LiBeTi<sub>14</sub> (space group Imma, #74) | ML-r²SCAN | average interband dielectric loss factor ε″ over the 800–2500 nm band: 44.9
Rb<sub>3</sub>V<sub>2</sub>F<sub>7</sub> (space group I4/mmm, #139) | ML-r2SCAN+U | c-axis hole effective mass: 41 m_e